Approximate values from a learned model for known or invented materials (not calculations).

Within ML-r2SCAN, Pr2AlInPbO7 (P42/mnm) is found to have an enthalpy of formation of -2.77 eV atom⁻¹. Ba6 Ge3 O18 W2 (I-4m2) was studied in ML-r2SCAN, where its enthalpy of formation equals -2.67 eV atom⁻¹. Rh6 Sc1 Sn4 (P-6m2) was studied in ML-r2SCAN, where its enthalpy of formation equals -0.50 eV atom⁻¹. Ga1 Ge1 Hg1 Ni1 Se6 (Pnma) was studied in ML-r2SCAN+rVV10, where its enthalpy of formation equals -0.33 eV atom⁻¹.